orthorhombic Ag4 Cl1 F3 (#59) was studied in ML-HSE, where its estimated VBM–CBM gap equals 1.4 eV.

Cu3V4O12 (P-3m1) was studied in ML-r2SCAN+U, where its estimated VBM–CBM gap equals 0.0 eV.

ErZn12/Ga2AsP(001) was studied in ML-r²SCAN, where its interface energy equals 0.6 J m-2.

Cu vacancy in In9Cu3Sn4P6Se2 (Cm) was studied in ML-HSE (remark: further charges may be stable), where its acceptor level (0/−) above Ev equals 0.0 eV.